Surrogate-model predictions for possibly hypothetical materials:

trigonal Sn18CuHf36N17 in P-3m1 | ML-DFT-r2SCAN | shear modulus: 67 GPa
tetragonal CaSr2O2Te in P4/mmm | ML-r²SCAN+rVV10 | shear modulus: 36.0 GPa
monoclinic SnAg2Se2 in C2/c | ML-r²SCAN+rVV10 | shear modulus: 11.6 GPa
monoclinic GaCoB2O6 in C2/m | ML-r²SCAN+U | shear modulus: 125 GPa
monoclinic Bi14S5O36 in C2 | ML-DFT-r2SCAN | shear modulus: 32.8 GPa
tetragonal ordered K2AgIn0.25Al0.75As2 in P-42m | ML-r²SCAN+rVV10 | shear modulus: 20.5 GPa
tetragonal GaNaSe2 in I4/mcm | ML-r²SCAN+rVV10 | shear modulus: 17.7 GPa
triclinic C10H15CuO2S in P1 | ML-r²SCAN+rVV10 | shear modulus: 5.6 GPa
monoclinic AgCo4MnCa4 in P21 | ML-DFT-r2SCAN | shear modulus: 22.9 GPa
triclinic PtCoP in P-1 | ML-DFT-r2SCAN | shear modulus: 63 GPa
LiTiTaO5 in C2/c | ML-DFT-r2SCAN | shear modulus: 57 GPa
cubic Ir4Ni2Ca3 in Fm-3m | ML-DFT-r2SCAN | shear modulus: 58 GPa